Within ML-RPBE, the (110) As$_{8}$CaPd$_{7}$Te$_{8}$ surface in P2$_{1}$3 is found to have an adsorption energy of OOH calculated with the RPBE functional of 3.43 eV.
the (010) Cu$_{3}$S$_{4}$Si surface in Pmn2$_{1}$ was studied in an ML model of the study of adsorption in HSE06+D4 (starting from r²SCAN's structures), where its ΔE$_{ads}$(NH$_{3}$) at the HSE06-D4 level equals -1.09 eV.
the (140) Hf$_{5}$P$_{7}$Pd$_{9}$ surface in Amm2 was studied in ML-RPBE, where its nitrogen adsorption energy calculated with the RPBE functional equals -0.63 eV.
the (310) antiperovskite AlCY$_{3}$ surface was studied in ML-RPBE, where its nitrogen adsorption energy calculated with the RPBE functional equals -2.10 eV.
Within an ML model of the study of adsorption in HSE06 (starting from r²SCAN+rVV10's structures), the (0001) surface of PrGa6 in P-3m1 is found to have an energy of sulfur adsorption with the Heyd–Scuseria–Ernzerhof (HSE06) functional of -0.94 eV.
Within ML-RPBE, the (203) AsLaOY surface in P4/nmm is found to have a hydrogen adsorption energy calculated with the RPBE functional of -0.78 eV.
The (112) surface of Ba2Y2S5 in Cmcm was studied in an ML model of the study of adsorption in HSE06 (starting from r²SCAN's structures), where its energy of hydrogen adsorption with the Heyd–Scuseria–Ernzerhof (HSE06) functional equals 0.91 eV.
Within ML-BEEF-vdW, on RPBE's structures, the (010) La$_{2}$Pt$_{6}$Sb surface in C2/m is found to have a H adsorption energy (BEEF-vdW) of -0.57 eV.
the (110) MgPt$_{3}$ surface in P4/mbm was studied in ML-RPBE, where its adsorption energy of OH calculated with the RPBE functional equals 0.03 eV.
Within ML-RPBE, the (0001) surface of Pd3Zn2S2 in R-3m is found to have an adsorption energy of CO calculated with the RPBE functional of -0.51 eV.
Within ML-r2SCAN meta-GGA, the (100) Cd$_{3}$Pd$_{4}$Rh$_{2}$Te surface in P2/m is found to have an E$_{ads}$(S) from r2SCAN of -1.21 eV.
the (001) GeO$_{3}$Si surface in P2/m was studied in an ML model of the study of adsorption in HSE06 (starting from r²SCAN's structures), where its HSE06 adsorption energy of CO equals -0.02 eV.
the (110) Ge$_{2}$Na$_{5}$Se$_{5}$ surface in P$\bar{1}$ was studied in an ML model of the study of adsorption in HSE06+D4 (starting from r²SCAN's structures), where its sulfur adsorption energy E$_{ads}$ at the HSE06-D4 level equals 0.08 eV.
the (110) Ga$_{20}$Pt$_{11}$U$_{4}$ surface in C2/m was studied in an ML model of the study of adsorption in HSE06 (starting from r²SCAN's structures), where its HSE06 adsorption energy of CO equals -1.05 eV.
Within ML-BEEF-vdW, on RPBE's structures, the (1110) GaMnPdPt surface in I$\bar{4}$m2 is found to have a H adsorption energy (BEEF-vdW) of -0.26 eV.
Within ML-RPBE, the (130) GaNW$_{3}$ surface in Cmcm is found to have an adsorption energy of OOH calculated with the RPBE functional of 2.77 eV.
Within ML-RPBE, the (102) surface of Ca4TaO4 in P4/nmm is found to have a nitrogen adsorption energy calculated with the RPBE functional of -1.95 eV.
the (21$\bar{3}$1) As$_{3}$Co$_{4}$Nb$_{2}$ surface in P$\bar{6}$2m was studied in ML-RPBE, where its nitrogen adsorption energy calculated with the RPBE functional equals -1.03 eV.
The (115) surface of HfPt15Ge4 in P4/mmm was studied in ML-r2SCAN meta-GGA, where its E$_{ads}$(H) from r2SCAN equals -0.75 eV.
Within ML-r2SCAN meta-GGA, the (001) Co$_{12}$GeIn$_{2}$Zn$_{9}$ surface in Pmm2 is found to have a r2SCAN-calculated adsorption energy E$_{ads}$ for NH$_{3}$ of -0.68 eV.
Within an ML model of the study of adsorption in HSE06+D4 (starting from r²SCAN+rVV10's structures), the (010) LaP$_{2}$Rh$_{2}$ surface in Fddd is found to have a ΔE$_{ads}$(CO) at the HSE06-D4 level of -1.61 eV.
Within ML-r2SCAN meta-GGA, the (107) surface of Ce3W2N6 in I4/mmm is found to have an E$_{ads}$(F) from r2SCAN of -2.89 eV.
Within ML-r2SCAN meta-GGA, the (001) N$_{2}$PrZr surface in Pmmn is found to have an E$_{ads}$(C) from r2SCAN of 2.89 eV.
Within an ML model of the study of adsorption in HSE06 (starting from r²SCAN's structures), the (201) NbP$_{2}$Ti$_{2}$ surface in P4/mbm is found to have an energy of sulfur adsorption with the Heyd–Scuseria–Ernzerhof (HSE06) functional of -2.79 eV.
The (0001) surface of Y2Pt12Si7 in P-6 was studied in an ML model of the study of adsorption in HSE06+D4 (starting from r²SCAN's structures), where its hydrogen adsorption energy E$_{ads}$ at the HSE06-D4 level equals -0.70 eV.
Within ML-RPBE, the (113) CuMg$_{2}$O$_{6}$Pu surface in P4/mmm is found to have a carbon adsorption energy calculated with the RPBE functional of 3.59 eV.
Within an ML model of the study of adsorption in HSE06+D4 (starting from r²SCAN's structures), the (01-18) surface of La3TaCu12O16 in R3m is found to have a ΔE$_{ads}$(OH) at the HSE06-D4 level of -0.17 eV.
Within ML-r2SCAN meta-GGA, the (111) Ni$_{3}$Zn surface in Pm$\bar{3}$m is found to have a r2SCAN-calculated adsorption energy E$_{ads}$ for H$_{2}$O of -0.45 eV.
the (110) GeZr surface in Cmcm was studied in ML-r2SCAN meta-GGA, where its E$_{ads}$(F) from r2SCAN equals -2.16 eV.
Within ML-RPBE, the (10$\bar{1}$2) Co$_{3}$ReTm$_{2}$ surface in P6$_{3}$/mmc is found to have a nitrogen adsorption energy calculated with the RPBE functional of -1.53 eV.
the (11$\bar{2}$0) Al$_{4}$BiNi$_{4}$Rh surface in R3m was studied in an ML model of the study of adsorption in HSE06+D4 (starting from r²SCAN's structures), where its ΔE$_{ads}$(CO) at the HSE06-D4 level equals -1.85 eV.
the (100) Ba$_{3}$CIn surface in Pm$\bar{3}$m was studied in an ML model of the study of adsorption in HSE06+D4 (starting from r²SCAN's structures), where its ΔE$_{ads}$(NH$_{3}$) at the HSE06-D4 level equals -0.71 eV.